Surrogate-model predictions

cubic copper(110) grown on cubic iron monosilicide (110) by estimated r2SCAN+rVV10 (remark: this method failed a lab check: work of separation) → separation work 3.5 J m-2
Pm-3m PbTiO3(100) on P63/mmc CuAlO2(10-10) by estimated r2SCAN+rVV10 → separation work 1.1 J m-2
cubic tetrairon nitride (110) grown on cubic ThRh3(100) by estimated r2SCAN+rVV10 → separation work 4.7 J m-2
cubic ruthenium aluminide (110) grown on tetragonal NiSi3P4(102) by estimated r2SCAN+rVV10 (remark: this method failed a lab check: work of separation) → separation work 3.2 J m-2
titanium disilicide (001) (Fddd) grown on tetragonal lanthanum oxyfluoride (001) by estimated r2SCAN+rVV10 (remark: this method failed a lab check: work of separation) → separation work 1.5 J m-2
cubic iron(110) grown on tetragonal TaNi2(112) by estimated r2SCAN+rVV10 → separation work 4.3 J m-2
orthorhombic titanium digermanide (010) grown on monoclinic zinc metavanadate (10-1) by estimated r2SCAN+rVV10 (remark: this method failed a lab check: work of separation) → separation work 1.1 J m-2
monoclinic Ta6S(001) grown on trigonal CaZn2P2(0001) by estimated r2SCAN+rVV10 (remark: this method failed a lab check: work of separation) → separation work 3 J m-2
orthorhombic calcium metaniobate (100) grown on orthorhombic CsS(011) by estimated r2SCAN+rVV10 → separation work 0.9 J m-2
P63/mmc MnBi(10-10) on Pm-3m PdCu3(110) by estimated r2SCAN+rVV10 → separation work 2 J m-2
tetragonal manganese aluminum (001) grown on tetragonal zirconium trialuminide (001) by estimated r2SCAN+rVV10 → separation work 4 J m-2
film of cobalt(0001) on M′-fergusonite-type yttrium tantalate (010) by estimated r2SCAN+rVV10 (remark: this method failed a lab check: a work of adhesion's change between two substrates) → ideal work of separation (W_sep) 1 J m-2
cubic trimolybdenum silicide (100) grown on rhombohedral aluminum fluoride (10-14) by estimated r2SCAN+rVV10 (remark: this method failed a lab check: work of separation) → separation work 0.7 J m-2
hexagonal magnesium(0001) grown on rhombohedral barium hexafluorogermanate (11-20) by estimated r2SCAN+rVV10 (remark: this method failed a lab check: work of separation) → separation work 0.4 J m-2
P-3m1 Ta2C(0001) on F-43m InAs(110) by estimated r2SCAN+rVV10 (remark: this method failed a lab check: work of separation) → separation work 2.6 J m-2
orthorhombic Pd3B(010) grown on trigonal BaMg2Bi2(0001) by estimated r2SCAN+rVV10 (remark: this method failed a lab check: work of separation) → separation work 2.1 J m-2
orthorhombic ruthenium diboride (100) grown on tetragonal V3S(101) by estimated r2SCAN+rVV10 → separation work 3.7 J m-2
monoclinic hafnium triselenide (001) grown on orthorhombic silicon disulfide (010) by estimated r2SCAN+rVV10 → separation work 0.2 J m-2
cubic ScPt3(111) grown on orthorhombic tin tungstate (010) by estimated r2SCAN+rVV10 (remark: this method failed a lab check: work of separation) → separation work 1.6 J m-2
cubic TiRe(100) grown on hexagonal SrPd5(0001) by estimated r2SCAN+rVV10 → separation work 4.7 J m-2
cubic scandium monoselenide (100) grown on cubic copper(111) by estimated r2SCAN+rVV10 → separation work 1.6 J m-2
cubic lead titanate (100) grown on tetragonal lithium hydroxide (001) by estimated r2SCAN+rVV10 → separation work 0.7 J m-2
hexagonal tungsten carbide (10-10) grown on cubic cobalt monosilicide (100) by estimated r2SCAN+rVV10 → separation work 4.1 J m-2
cubic PrMg(111) grown on trigonal magnesium chloride (0001) by estimated r2SCAN+rVV10 (remark: this method failed a lab check: work of separation) → separation work 0.2 J m-2
monoclinic gallium(III) selenide (010) grown on cubic beryllium telluride (110) by estimated r2SCAN+rVV10 → separation work 1 J m-2
Im-3m Mo(100) on I41/a BaWO4(001) by estimated r2SCAN+rVV10 (remark: this method failed a lab check: work of separation) → separation work 1.6 J m-2
film of yttrium(0001) on CuAl2-type ditantalum boride (101) by estimated r2SCAN+rVV10 (remark: this method has passed no lab check, and failed one on pairs that react) → ideal work of separation (W_sep) 3.3 J m-2
hexagonal PtSn(10-11) grown on orthorhombic Cs2P3(001) by estimated r2SCAN+rVV10 (remark: this method failed a lab check: work of separation) → separation work 0.5 J m-2
film of aluminum(001) on TaN-terminated ε-Fe2N-type ditantalum nitride (11−21) by estimated r2SCAN+rVV10 (remark: this method has passed no lab check, and failed one on pairs that react) → ideal work of separation (W_sep) 3.1 J m-2
hexagonal rhenium(10-10) grown on cubic Ta3Al2C(110) by estimated r2SCAN+rVV10 → separation work 4.8 J m-2
hexagonal beryllium(0001) grown on hexagonal CoSn(0001) by estimated r2SCAN+rVV10 → separation work 3.9 J m-2
film of barium(110) on orthorhombic perovskite-type yttrium orthoaluminate (010) by estimated r2SCAN+rVV10 (remark: this method failed a lab check: a work of adhesion's change between two substrates) → ideal work of separation (W_sep) 2.3 J m-2